Surrogate-model predictions for known or invented materials

Q: What does ML-r2SCAN+rVV10 give for Tl₂Sb₂Te (C2/m, #12)?
A: The estimated band-gap energy (incl. SOC) is 0.0 eV.